Machine-learning estimates for possibly hypothetical materials (not first-principles results)

With ML-r2SCAN with hybrid band edges, we obtain for amorphous Ta0.9Dy0.1O2.4 on Si (remark: a learned potential made the glass; this method failed a lab check; 4f levels left out) a CBO (Ta0.9Dy0.1O2.4 − Si) of 0.69 eV.

Calculations on a germanium channel with an amorphous Al0.6Ga0.4O1.5 dielectric with ML-r2SCAN with hybrid band edges (remark: a learned potential made the glass; this method failed a lab check) yield a CBO (Al0.6Ga0.4O1.5 − Ge) of 1.53 eV.

Calculations on a ML tungsten diselenide channel with an amorphous Sr0.6B0.4O0.73N0.31 dielectric with ML-r2SCAN with hybrid band edges (remark: a learned potential made the glass; this method failed a lab check) yield a CBO (Sr0.6B0.4O0.73N0.31 − WSe2) of 2.45 eV.

With ML-r2SCAN with hybrid band edges, we obtain for a ML molybdenum disulfide channel with an amorphous Ge0.8In0.2O1.38N0.35 dielectric (remark: a learned potential made the glass; this method failed a lab check) a CBO (Ge0.8In0.2O1.38N0.35 − MoS2) of 0.01 eV.